Rough figures, taken from calculations and perturbed at random.

Turning to cubic Li$_{2}$Te (111) grown on monoclinic MnPS$_{3}$ (001), the approximate r²SCAN+rVV10 with HSE06 band edges band offset VBM(Li$_{2}$Te) − VBM(MnPS$_{3}$) amounts to about 2.69 eV.
For H_i at the AlN/GaN(0001) heterointerface (2.85×10¹⁴/cm²), the partitioning energy (bulk AlN minus bulk GaN) at the approximate r2SCAN meta-GGA level of theory is 0.03 eV.
What does approximate r²SCAN (Ansatz, on a learned potential's structure, mesh ang: 32) give for the segregation energy per defect of the O-decorated Σ9(114) GB of Cu (interstitial position 1)? -0.68 eV.
Our approximate r2SCAN meta-GGA estimate of the highest transition-state energy among solute hops for vacancy-assisted diffusion of substitutional tungsten on ruthenium sites in hcp Ru is about 1.3 eV.
Approximate PBE0 predicts the transition level (+/-) above E$_{v}$ for lithium in an interstitial position in monoclinic HfO$_{2}$ (P2$_{1}$/c, no. 14) (remark: some electrons of Li_i(-1) may be the host's own) to be 5.43 eV.
Q: What is the approximate r2SCAN meta-GGA energy difference ΔE when replacing Ga in the fourth GaSb atomic layer, measured from the main interface site for Mg in place of Ga at the interface of InAs on GaSb(001) (1.33×10¹⁴ per cm²)? A: 0.04 eV.
For Ga on In's site next to Sn on In's site in bixbyite In2O3 (Ia-3), the approximate HSE06 hybrid DFT binding energy for neutral pair from neutral constituents (energy released on pairing) is about -0.30 eV.
Result for half-Heusler ZrCoBi (110) grown on β-SiB$_{3}$ (010), approximate r²SCAN+rVV10 with HSE06 band edges level, band offset VBM(ZrCoBi) − VBM(SiB$_{3}$): about 0.6 eV.
The approximate r2SCAN meta-GGA value of the highest transition-state energy among solute hops for vacancy-assisted diffusion of substitutional arsenic on silicon sites in orthorhombic NiSi is about 0.9 eV.
